Estimates for ideal, clean interfaces

Task: estimate the ML-r2SCAN+rVV10 result for the P6₃mc MoN (11-20)/R-3m PtCoO₂ (0001) interface.
Answer: ideal work of separation 5.33 J/m²

Q: What does ML-r2SCAN+rVV10 give for the Pbcn Mo₂C (101)/P-6m2 MoP (10-11) interface?
A: The ideal work of separation is 4.13 J/m².

Q: What does ML-r2SCAN+rVV10 give for the I-42d CuAlS₂ (101)/P6₃/m Ba₄Ta₂O₉ (0001) interface?
A: The ideal work of separation is 0.65 J/m².

Task: estimate the ML-r2SCAN+rVV10 result for the P-6m2 ZrTe (10-10)/Cc Ga₂Se₃ (010) interface (remark: this method failed a lab check: work of separation).
Answer: ideal work of separation 0.32 J/m²

Q: What does ML-r2SCAN+rVV10 give for the P6₃/mmc PtSn (10-11)/P6/mmm VB₂ (10-12) interface?
A: The ideal work of separation is 3.14 J/m².

Task: estimate the ML-r2SCAN+rVV10 result for the Pm-3m ScPt₃ (100)/P-62m SrP (10-10) interface (remark: this method failed a lab check: work of separation).
Answer: ideal work of separation 2.59 J/m²

Q: What does ML-r2SCAN+rVV10 give for the Im-3m W (110)/I4₁md NbP (001) interface?
A: The ideal work of separation is 4.9 J/m².

Q: What does ML-r2SCAN+rVV10 give for Fd-3m ZrMo2(110) on Fm-3m YN(100) (remark: this method failed a lab check: work of separation)?
A: The ideal work of separation is 2.19 J/m².

Task: estimate the ML-r2SCAN+rVV10 result for P42/mnm MoO2(001) on P-4m2 Si3Ge(110) [diamond structure (100)] (remark: this method failed a lab check: work of separation).
Answer: ideal work of separation 1.84 J/m²

Task: estimate the ML-r2SCAN+rVV10 result for the I4/mcm CoSn₂ (100)/Fm-3m Pd (111) interface.
Answer: ideal work of separation 2.9 J/m²

Q: What does ML-r2SCAN+rVV10 give for the Fm-3m LuS (100)/Fm-3m ErSb (100) interface?
A: The ideal work of separation is 1.08 J/m².

Task: estimate the ML-r2SCAN+rVV10 result for the P-6m2 WN (0001)/P6₃/mmc Pm (0001) interface.
Answer: ideal work of separation 4.54 J/m²

Task: estimate the ML-r2SCAN+rVV10 result for Pm-3m FeNi3(110) on P63mc CdSe(11-20) (remark: this method failed a lab check: work of separation).
Answer: ideal work of separation 1.75 J/m²

Q: What does ML-r2SCAN+rVV10 give for P63/mmc Tm(10-10) on P4/nmm CaHBr(001) (remark: this method failed a lab check: work of separation)?
A: The ideal work of separation is 0.51 J/m².

Task: estimate the ML-r2SCAN+rVV10 result for I4/m Ti5Se4(100) on P4/mcc NbTe4(100).
Answer: ideal work of separation 0.63 J/m²

Q: What does ML-r2SCAN+rVV10 give for the Fm-3m NiSi₂ (111)/Pm-3m ThTe (110) interface?
A: The ideal work of separation is 1.97 J/m².

Q: What does ML-r2SCAN+rVV10 give for the P4₂/nmc HfO₂ (001)/Pnma Sr₃GeO (010) interface?
A: The ideal work of separation is 1.48 J/m².

Task: estimate the ML-r2SCAN+rVV10 result for La (001) bonded to YTaO₄ (010) (M′-fergusonite structure) (remark: this method failed a lab check: a work of adhesion's change between two substrates).
Answer: ideal work of separation 1.2 J/m²

Q: What does ML-r2SCAN+rVV10 give for the P6₃/mmc Re (0001)/P6₃/mmc Nb₂AlC (0001) interface?
A: The ideal work of separation is 5.51 J/m².

Q: What does ML-r2SCAN+rVV10 give for Fd-3m Bi2Ru2O7(111) on P-3m1 BaMg2P2(0001) (remark: this method failed a lab check: work of separation)?
A: The ideal work of separation is 1.9 J/m².

Q: What does ML-r2SCAN+rVV10 give for Pa-3 PdSb2(100) on Pnnm PtGe2(101)?
A: The ideal work of separation is 1.71 J/m².

Q: What does ML-r2SCAN+rVV10 give for the P-3m1 TiS₂ (0001)/R-3m RbErO₂ (0001) interface?
A: The ideal work of separation is 0.47 J/m².

Task: estimate the ML-r2SCAN+rVV10 result for R-3m Y2C(10-14) on Cmcm Ca3VN3(010) (remark: this method failed a lab check: work of separation).
Answer: ideal work of separation 1.06 J/m²

Q: What does ML-r2SCAN+rVV10 give for the P-43m Cu₃NbSe₄ (110)/Fm-3m AgCl (100) interface?
A: The ideal work of separation is 0.59 J/m².